Estimates for ideal, clean interfaces

1. cubic PdCu<sub>3</sub>(110) deposited on tetragonal Hf<sub>3</sub>Si<sub>2</sub>(110): ML-r2SCAN+rVV10 work of interfacial separation 4.42 J m-2
2. hexagonal Sr(0001) deposited on cubic HfW<sub>2</sub>(100): ML-r2SCAN+rVV10 work of interfacial separation 2.28 J m-2
3. Pm-3m YPd3(111) on P63/mmc MoSe2(0001): ML-r2SCAN+rVV10 (remark: this method failed a lab check: work of separation) work of interfacial separation 1.28 J m-2
4. Na(110) on Mo2C(111) (ζ-Fe2N structure): ML-r2SCAN+rVV10 (remark: this method has passed no lab check, and failed one on pairs that react) work of separation (WoS) 1.43 J m-2
5. orthorhombic Hf<sub>3</sub>AlN(021) deposited on NaCl-type HoAs(100): ML-r2SCAN+rVV10 work of interfacial separation 2.08 J m-2
6. tetragonal Ti<sub>2</sub>N(111) deposited on orthorhombic Ca<sub>3</sub>SiO(100): ML-r2SCAN+rVV10 (remark: this method failed a lab check: work of separation) work of interfacial separation 1.26 J m-2
7. tetragonal CoPt(100) deposited on tetragonal Tb<sub>2</sub>O<sub>2</sub>Te(102): ML-r2SCAN+rVV10 (remark: this method failed a lab check: work of separation) work of interfacial separation 2.09 J m-2
8. tetragonal Zr<sub>3</sub>Te(110) deposited on ilmenite-type CaSnO<sub>3</sub>(10-14): ML-r2SCAN+rVV10 (remark: this method failed a lab check: work of separation) work of interfacial separation 2.85 J m-2